Machine-learning estimates, not calculations

Task: estimate the estimated HSE06 result for a nearest-neighbor pair of Be replacing a Ge atom and a B_Ge substitution in diamond-cubic Ge (Fd-3m).
Answer: complex binding energy for total charge -3 -0.87 eV

Task: estimate the estimated HSE06 result for C on the O site next to Sr at a La site in rhombohedral LaAlO3 (R-3c) (remark: shallow levels aren't counted).
Answer: -1/-2 level, VBM-referenced 3.15 eV

Task: estimate the surrogate HSE06 result for the nearest-neighbour configuration of one Fe atom in an interstitial position and the Ge_Ga substitutional defect in wurtzite GaN (remark: shallow levels aren't counted).
Answer: transition level above valence band (+2/+1) 2.11 eV

Task: estimate the ML-predicted HSE06 result for the N_i defect in the first coordination shell of one Be atom in place of a host Zn atom in zinc-blende ZnS (remark: shallow levels aren't counted).
Answer: thermodynamic charge transition level (+2/+1) from the valence band 0.29 eV

Q: What does ML-predicted HSE06 give for interstitial hydrogen beside zinc on the zirconium site in monoclinic ZrO2?
A: The association energy for Zn_Zr(-2) + H_i(-1) → Zn_Zr–H_i(-3) is -0.1 eV.

Task: estimate the ML-predicted r2SCAN result for the +3 state of interstitial N atoms in ZnO (P63mc) (wurtzite).
Answer: migration barrier 1.23 eV

Task: estimate the estimated HSE06 result for Ca on In's site next to Ti on Zn's site in InGaZnO4 (P2/m) (an ordered alloy).
Answer: binding energy of the +1 complex 0.71 eV

Q: What does ML-estimated r2SCAN give for cadmium migration by the interstitial mechanism in Si3N4 (P63/m) (β-phase, charge +2)?
A: The migration barrier is 0.04 eV.